Estimates for ideal, clean interfaces

ML-r2SCAN+rVV10 run on PaAs₂ (001) on a Ba₃SnO (111) substrate finished: W_sep = 1.35 J m-2
ML-r2SCAN+rVV10 run on Nb₂GaC (101̄0) on a Nb₂AlC (101̄0) substrate finished: W_sep = 4.68 J m-2
ML-r2SCAN+rVV10 run on Li₂Se (111) on a PbSe (100) substrate finished: W_sep = 0.35 J m-2
ML-r2SCAN+rVV10 run on Cu(111) on CaO(110) (rock salt structure) (remark: this method failed a lab check: a work of adhesion's change between two substrates) finished: W_sep = 1.42 J m-2
ML-r2SCAN+rVV10 run on CaUO₄ (011̄2) on a ZnSe (100) substrate finished: W_sep = 0.63 J m-2
ML-r2SCAN+rVV10 run on Im-3m K(100) on Pnma La2TiO5(001) (remark: this method failed a lab check: work of separation) finished: W_sep = 0.54 J m-2
ML-r2SCAN+rVV10 run on TeO₂ (110) on a Bi₄O₇ (010) substrate finished: W_sep = 1.35 J m-2
ML-r2SCAN+rVV10 run on Sc (0001)/NbB (111) (remark: this method has passed no lab check, and failed one on pairs that react) finished: W_sep = 3.95 J m-2
ML-r2SCAN+rVV10 run on P63/mmc Hf(10-11) on Imm2 Cu2GeTe3(121) finished: W_sep = 2.86 J m-2
ML-r2SCAN+rVV10 run on Al (111) on a Ti₃O (0001) substrate finished: W_sep = 3.61 J m-2
ML-r2SCAN+rVV10 run on YGe₃ (010) on an YB₆ (110) substrate finished: W_sep = 2.93 J m-2
ML-r2SCAN+rVV10 run on Ta₅N₆ (0001) on a fcc Co (111) substrate finished: W_sep = 2.98 J m-2
ML-r2SCAN+rVV10 run on P42/mnm MoO2(100) on C2/m Sc2Si2O7(110) (remark: this method failed a lab check: work of separation) finished: W_sep = 0.52 J m-2
ML-r2SCAN+rVV10 run on TiSi (001) on a Tm (101̄1) substrate finished: W_sep = 3.07 J m-2
ML-r2SCAN+rVV10 run on Rb₂CaH₄ (001) on a MgV₂O₆ (001) substrate finished: W_sep = 0.76 J m-2
ML-r2SCAN+rVV10 run on Mg (0001) on a Ni₅Ge₃ (100) substrate finished: W_sep = 2.44 J m-2